A fitted model's guesses for materials that may not exist.

compound & space group & method & bulk elastic modulus [GPa] \\
\hline
Pt7Sb & Fm-3m & ML-r2SCAN+rVV10 & 251 \\
orthorhombic Hf₂BrN₅O₁₇ & Fmmm, orthorhombic & ML-r2SCAN+rVV10 & 34.3 \\
hexagonal Sr₄Mg₁₂Zn₃SiAg₄ & P6₃/mmc, hexagonal & ML-r²SCAN & 42.7 \\
V2AgPt9 & P4/mmm & ML-r²SCAN & 242 \\
tetragonal HoCo₂B₂ & I4/mmm, tetragonal & ML-r²SCAN & 169 \\
cubic Hf₈BC₇ & Fm-3m, cubic & ML-GGA-PBEsol & 242 \\
C12H9EuTi2O8 & Cc & ML-r2SCAN+rVV10 & 31.0 \\
Ba2MgZn2Ga4Cu & Pm & ML-r²SCAN & 49.0 \\
hexagonal La₂Ni₂ScAl & P-6m2, hexagonal & ML-r²SCAN & 65 \\
rhombohedral Li₃AuS₂ & R32, rhombohedral & ML-r²SCAN & 38.9 \\
trigonal CuPd₃Hf₄Ti₈S₂₄ & P-31m, trigonal & ML-r²SCAN & 62 \\
monoclinic Sc₂Mn₃Al & C2, monoclinic & ML-r²SCAN & 71 \\